Estimates for ideal, clean interfaces

Q: What does ML-predicted r2SCAN+rVV10 give for a BaHCl (001)/InP (100) stack?
A: The interfacial work of separation is 0.5 J/m².

Q: What does ML-predicted r2SCAN+rVV10 give for a Te (10-10)/SnF4 (001) stack?
A: The interfacial work of separation is 0.2 J/m².

Q: What does ML-predicted r2SCAN+rVV10 give for a MoN (10-11)/Fe (100) stack?
A: The interfacial work of separation is 3.8 J/m².

Task: estimate the ML-predicted r2SCAN+rVV10 result for a MoSi2 (110)/Bi2GeTe4 (0001) stack (remark: this method failed a lab check: work of separation).
Answer: interfacial work of separation 1.4 J/m²